Within ML-r2SCAN with HSE06's shift, melt-quenched amorphous Nb0.58Ta0.42O1.818N0.455 (remark: a learned potential made the glass; this method failed a lab check) is found to have a predicted Tauc band gap of 3.5 eV.
Within ML-r2SCAN with HSE06's shift, melt-quenched amorphous (Ta2O5)0.52(La2O3)0.48 (remark: a learned potential made the glass; this method failed a lab check) is found to have a predicted Tauc band gap of 5.1 eV.
Within ML-r2SCAN with HSE06's shift, amorphous Sb13Se87 (remark: a learned potential made the glass; this method failed a lab check) is found to have a predicted Tauc band gap of 1.3 eV.
amorphous Al13.3Sr10.9Si9.7La6.4O59.8 was studied in ML-r2SCAN with HSE06's shift (remark: a learned potential made the glass; this method failed a lab check), where its predicted Tauc band gap equals 6.0 eV.
Within ML-r2SCAN with HSE06's shift, melt-quenched amorphous (TeO2)0.59(BaO)0.41 (remark: a learned potential made the glass; this method failed a lab check) is found to have a predicted Tauc band gap of 3.8 eV.
melt-quenched amorphous Ga24In8Te68 was studied in ML-r2SCAN with HSE06's shift (remark: a learned potential made the glass; this method failed a lab check), where its predicted Tauc band gap equals 0.8 eV.
melt-quenched amorphous (Bi2O3)0.342(PbO)0.456(GeO2)0.201 was studied in ML-r2SCAN with HSE06's shift (remark: a learned potential made the glass; this method failed a lab check), where its predicted Tauc band gap equals 3.1 eV.
Within ML-r2SCAN with HSE06's shift, melt-quenched amorphous Hf52Ta21Te27 (remark: a learned potential made the glass; this method failed a lab check) is found to have a predicted Tauc band gap of 2.4 eV.
melt-quenched amorphous Mg0.64Si0.36O0.989N0.247 was studied in ML-r2SCAN with HSE06's shift (remark: a learned potential made the glass; this method failed a lab check), where its predicted Tauc band gap equals 4.7 eV.
amorphous Ti57Pb43 oxide was studied in ML-r2SCAN with HSE06's shift (remark: a learned potential made the glass; this method failed a lab check), where its predicted Tauc band gap equals 3.5 eV.
Within ML-r2SCAN with HSE06's shift, melt-quenched amorphous (SiO2)0.537(Ta2O5)0.25(HfO2)0.212 (remark: a learned potential made the glass; this method failed a lab check) is found to have a predicted Tauc band gap of 5.1 eV.
Within ML-r2SCAN with HSE06's shift, melt-quenched amorphous (Al2O3)0.61(ZnO)0.237(Ta2O5)0.085(SiO2)0.068 (remark: a learned potential made the glass; this method failed a lab check) is found to have a predicted Tauc band gap of 5.2 eV.
melt-quenched amorphous (Al2O3)0.62(Nb2O5)0.38 was studied in ML-r2SCAN with HSE06's shift (remark: a learned potential made the glass; this method failed a lab check), where its predicted Tauc band gap equals 4.4 eV.
amorphous Ta68S14Bi10Fe8 oxide was studied in ML-r2SCAN with HSE06's shift (remark: a learned potential made the glass; this method failed a lab check), where its predicted Tauc band gap equals 4.5 eV.
Within ML-r2SCAN with HSE06's shift, melt-quenched amorphous (SiO2)0.905(La2O3)0.053(ZrO2)0.042 (remark: a learned potential made the glass; this method failed a lab check) is found to have a predicted Tauc band gap of 6.3 eV.
Within ML-r2SCAN with HSE06's shift, melt-quenched amorphous (Al2O3)0.301(PbO)0.496(Ga2O3)0.203 (remark: a learned potential made the glass; this method failed a lab check) is found to have a predicted Tauc band gap of 3.5 eV.
amorphous Si49B43Li8 oxide was studied in ML-r2SCAN with HSE06's shift (remark: a learned potential made the glass; this method failed a lab check), where its predicted Tauc band gap equals 7.9 eV.
Within ML-r2SCAN with HSE06's shift, melt-quenched amorphous (TiO2)0.773(Ta2O5)0.227 (remark: a learned potential made the glass; this method failed a lab check) is found to have a predicted Tauc band gap of 4.2 eV.
Within ML-r2SCAN with HSE06's shift, melt-quenched amorphous Si0.79Zr0.16Al0.05O0.887N0.726 (remark: a learned potential made the glass; this method failed a lab check) is found to have a predicted Tauc band gap of 3.8 eV.
Within ML-r2SCAN with HSE06's shift, melt-quenched amorphous (Nb2O5)0.617(Bi2O3)0.252(HfO2)0.131 (remark: a learned potential made the glass; this method failed a lab check) is found to have a predicted Tauc band gap of 3.9 eV.
melt-quenched amorphous Hf0.55B0.26Al0.19O1.403N0.248 was studied in ML-r2SCAN with HSE06's shift (remark: a learned potential made the glass; this method failed a lab check), where its predicted Tauc band gap equals 4.5 eV.
melt-quenched amorphous (ZrO2)0.76(TiO2)0.24 was studied in ML-r2SCAN with HSE06's shift (remark: a learned potential made the glass; this method failed a lab check), where its predicted Tauc band gap equals 4.4 eV.
Within ML-r2SCAN with HSE06's shift, melt-quenched amorphous (SiO2)0.51(ZrO2)0.49 (remark: a learned potential made the glass; this method failed a lab check) is found to have a predicted Tauc band gap of 5.6 eV.
Within ML-r2SCAN with HSE06's shift, melt-quenched amorphous (Nb2O5)0.83(Al2O3)0.17 (remark: a learned potential made the glass; this method failed a lab check) is found to have a predicted Tauc band gap of 4.2 eV.